Neural-network predictions for known or invented materials (not calculations)

We ran ML-r²SCAN+rVV10 on amorphous Si0.69Al0.2Ca0.11O0.716N0.716 (remark: a learned potential made the glass) and found that its density is 2.86 g/cm³.